Values estimated by a neural network for possibly hypothetical materials (not simulated directly):

1. Zr4BS3 (Cmmm): ML-HSE predicted energy gap 0.0 eV
2. K3BrCl2 (I4/mmm): ML-HSE predicted energy gap 6.0 eV
3. GaIr3O6 (R-3): ML-HSE predicted energy gap 2.3 eV
4. Na2CeBr6 (R-3): ML-HSE predicted energy gap 2.7 eV
5. CrAcCoSn (F-43m): ML-HSE predicted energy gap 0.0 eV
6. BeSiAs2 (I-42d): ML-GW (G0W0@r²SCAN) predicted energy gap 1.9 eV
7. Y3Ho3ScInO12 (Cmc2_1): ML-HSE (remark: 4f levels left out) predicted energy gap 4.9 eV
8. TlCuF6 (P-1): ML-HSE predicted energy gap 2.9 eV
9. Rb6Y4Sc2FeTe13 (P-1): ML-HSE predicted energy gap 1.9 eV
10. Ge17Br20O2 (P4_1): ML-HSE predicted energy gap 2.4 eV
11. Na2Sb(AsF6)F6 (P-1): ML-HSE predicted energy gap 6.9 eV
12. Ba4TaV2SbO13 (P-1): ML-HSE predicted energy gap 3.6 eV